- rhombohedral Ti4CuAl3 (R-3m): ML-r2SCAN meta-GGA net spin moment 0.001 μ_B/atom
- Ta4GeC2P (P-6m2): ML-r2SCAN meta-GGA optical dielectric constant (imaginary part, 633 nm) 23.0
- Ca10La5Mg3Be2Se20 (P-43m): ML-r2SCAN meta-GGA average volume per atom 26.4 Å³/atom
- CsEu3AgH12Rh2 (P-3m1): ML-DFT (PBEsol) predicted minimum direct energy gap 0.15 eV
- orthorhombic Ca2CoRh2 (Immm): ML-r2SCAN meta-GGA largest sphere-integrated spin magnetisation 2.15 μ_B
- CaY2Pd4Cr (R-3m): ML-r2SCAN meta-GGA CIE L* 76.2
- melt-quenched amorphous SiO2–MgO–ZrO2 (76 mol% SiO2, 22 mol% MgO, 2 mol% ZrO2): ML-r2SCAN+rVV10 (remark: a learned potential made the glass) mean bond distance 1.726 Å
- Sc6AsTe3S2 (C2/m): ML-r2SCAN meta-GGA luminous transmittance T_lum for a 10 nm thin film 50.9 %
- orthorhombic La2CuTiSe5 (Cmc21): ML-r2SCAN meta-GGA phonon contribution to the Helmholtz free energy (T = 298 K) -37 meV/atom
- CuAs2O6 (P2/c): ML-HSE06 hybrid DFT maximum local magnetic moment 0.80 μ_B
- monoclinic C23H13NO2 (P21/m): ML-r2SCAN+rVV10 shifted to the HSE06 gap n(589 nm) 2.34
- orthorhombic Mg2Zn5Al (Cmcm): ML-r2SCAN meta-GGA atomization energy per atom 1.82 eV per atom
- Pnma Mg2SiO4(100) on P63/mmc MoSe2(0001), fit 2: ML-r2SCAN+rVV10 with HSE06 band edges conduction band offset (Mg2SiO4 relative to MoSe2) 4.32 eV
- hexagonal Ta3V8Ge4Te2 (P63/mmc): ML-r2SCAN meta-GGA Debye velocity 3.12 km/s
- Sr2Ag4In3Al (P-4m2): ML-r2SCAN meta-GGA luminous transmittance T_lum for a 10 nm thin film 40.1 %
- MgMnGe (P4/nmm): ML-r2SCAN meta-GGA universal anisotropy index A^U 0.129
- monoclinic GeNi5Ga7 (Cm): ML-r2SCAN meta-GGA atomization energy per atom 3.93 eV per atom
- tetragonal SrNi3P (I4mm): ML-r2SCAN meta-GGA CIE L* 77.8
- monoclinic C17H16IClO2 (P21): ML-r2SCAN+rVV10 shifted to the HSE06 gap predicted energy difference ΔE (absorption onset minus band gap) 0.050 eV
- orthorhombic Si2Se (Cmcm), H at an interstitial site: ML-r2SCAN+rVV10, against HSE06's band edges trap depth of the deepest defect level, relative to the nearest band edge 0.205 eV
- cubic Mn18Zn3FeCuSb4 (Fm-3m): ML-r2SCAN meta-GGA Young's modulus of elasticity 104 GPa
- triclinic Rb3Sn2H3Se3O13 (P-1): ML-r2SCAN meta-GGA m*h,∥c 9.1 m₀
- monoclinic CrGe2F6 (C2/c): ML-r2SCAN+U electron density-of-states effective mass 4.6 m₀
- orthorhombic Ti6InSn (Amm2): ML-r2SCAN meta-GGA ρλ along the most favorable axis 26.2 ×10⁻¹⁶ Ω m²
- tetragonal Sc5Ga11 (P4mm): ML-r2SCAN meta-GGA reflectance at 650 nm 61.2 %
- tetragonal Ti10LiSb5 (I422): ML-r2SCAN meta-GGA reflectivity at the dip wavelength 39.3 %
- trigonal BaCaPb2Sn2 (P-3m1): ML-r2SCAN meta-GGA reflectance at 450 nm 57.4 %
- trigonal AlSiSe3 (P-31m): ML-r2SCAN+rVV10 mn* parallel to the (001) plane 0.220 m₀
- orthorhombic magnesium metagermanate (Pbca), Al dopant on a Ge site, in the growth limit that most favours this defect: ML-r2SCAN with HSE06 band edges (remark: further charges may be stable) defect formation energy of the 0 charge state for EF at the valence band edge 1.88 eV
- tetragonal Ni2B(110) with a tetragonal NbPd3(112) overlayer: ML-r2SCAN+rVV10 work function difference (NbPd3 minus Ni2B) 0.16 eV
- La2Au2Zn3 (C2/m): ML-r2SCAN meta-GGA speed of longitudinal sound waves 3.38 km/s
- monoclinic La3ReSn (C2/m): ML-r2SCAN meta-GGA Fermi-level density of states 0.683 per eV per atom